# Properties predicted by machine learning for real and hypothetical materials

ML-DFT-r2SCAN run on cubic Ca₃PbSe₃S (Pm-3m) finished: ion-clamped dielectric constant (r²SCAN) = 8.3
ML-DFT-r2SCAN run on tetragonal tin (Sn) (I4₁/amd), W at infinite dilution finished: impurity solution energy relative to its pure element = 3.08 eV
ML-HSE06+SOC run on junction between AlP and Ge grown on Ge(110) (remark: this method failed a lab check) finished: Ec(Ge) - Ec(AlP) = 0.26 eV
ML-DFT-r2SCAN run on hexagonal scandium tungsten nitride ScW₂N₃(10-10) surface (P6₃/mmc) finished: surface energy = 2.06 J/m²
ML-DFT-r2SCAN run on rhombohedral strontium aluminum cadmium oxide Sr₂Al₁₀Cd₃O₂₀ (R-3) finished: electron effective mass = 0.44 m_e
ML-r²SCAN+rVV10 run on amorphous Hf98Y2 oxynitride with 38% N (remark: a learned potential made the glass) finished: Young modulus = 164 GPa
ML-DFT-r2SCAN run on NaSm(PO4)F (C2/m) finished: static dielectric constant κ = 10.4
ML-r²SCAN with HSE06 band edges run on trigonal thallium palladium selenide TlPd₂Se₃ (P-3m1), Sb-for-Se substitution, in the growth limit that most favours this defect (remark: further charges may be stable) finished: formation energy with the Fermi level at midgap = 0.90 eV
ML-r²SCAN with hybrid band edges run on Zr₀.₉Be₀.₁O₁.₉/4H-SiC insulator-semiconductor interface (remark: a learned potential made the glass; this method failed a lab check) finished: conduction band offset (CBO, Zr₀.₉Be₀.₁O₁.₉ relative to 4H-SiC) = 0.37 eV
ML-DFT-r2SCAN run on Hg3ZnS4 (P-43m) (remark: without LO-TO splitting) finished: maximum zone-center phonon frequency (no LO-TO splitting) = 292 1/cm
ML-DFT-HSE06 run on CrSn(PSe4)2 (P21/m), (010) surface, from the bulk band edges finished: valence band maximum below the vacuum level = 5.81 eV
ML-DFT-HSE06 run on monoclinic NH₄Y(Se₂O₄)(SO₄)·H₂O (P2₁/c), missing H atom (remark: further charges may be stable) finished: transition level ε(1−/0) measured from the VBM = 2.04 eV
ML-DFT-r2SCAN run on cubic Ca₁₂SiSn₂O₁₈(210) surface (Fm-3m) finished: surface energy = 1.24 J/m²
an ML model of the study of a defect (r²SCAN, against HSE06's band edges) run on monoclinic Be₉Al₂₂Si₉As₄₀ (P2), P-for-Si substitution (remark: further charges may be stable) finished: defect formation energy (DFE) with EF at the center of the band gap, under defect-favoring growth conditions = 1.06 eV
ML-r²SCAN with HSE06 band edges run on rhombohedral Ca₂LaAsO₆ (R-3), Mg-for-La substitution, in the growth limit that most favours this defect (remark: further charges may be stable) finished: formation energy with the Fermi level at midgap = 0.09 eV
ML-r²SCAN with HSE06 band edges run on cubic gallium aluminum nitride GaAl₃N₄ (P-43m), Si-for-N substitution (remark: further charges may be stable) finished: transition level ε(1−/0) measured from the VBM = 3.08 eV
ML-DFT-HSE06 run on CaSiAs2S6 (P1), (1-10) surface, from the bulk band edges finished: valence band maximum below the vacuum level = 6.52 eV
ML-DFT-r2SCAN run on monoclinic KGaP₄O₁₂ (C2/m) finished: high-frequency dielectric constant = 2.42
ML-r²SCAN+rVV10 run on C3H5NO2SeZn (P212121), N and O on each other's sites, charge: 0 finished: antisite pair formation energy (nearby sites) = 0.97 eV
an ML model of the study of adsorption in HSE06+D4 (starting from r²SCAN+rVV10's structures) run on Ni3GeSi5 (Cmce), (100) surface finished: HSE06+D4 adsorption energy of oxygen = -0.38 eV
ML-r²SCAN+rVV10 run on film of orthorhombic TiSi(001) on cubic CuBr(110) (remark: this method failed a lab check) finished: separation work = 1.33 J/m²
ML-r²SCAN+rVV10 with HSE06 band edges run on ML TiS₃ supported on Bi(0001) (remark: this method failed a lab check) finished: Schottky barrier Φn = 0.24 eV
ML-r²SCAN+rVV10 run on rhombohedral Sb₄Te₂Se(0001) surface (R-3m) finished: work function φ = 4.35 eV
ML-r²SCAN+rVV10 run on rhombohedral Pu₂SCl₂ (R-3m) finished: estimated bandgap = 0.00 eV